Surrogate-model predictions

| Formula | Functional | Ideal work of separation (W_sep) [J/m^2] |
|---|---|---|
| P4/nmm ZrS(001) on Pm-3m FeNi3(111) | estimated r²SCAN+rVV10 | 1.87 |
| film of SnO₂(100) (P4₂/mnm) on SrHfO₃(001) (Pnma) | estimated r²SCAN+rVV10 | 2.73 |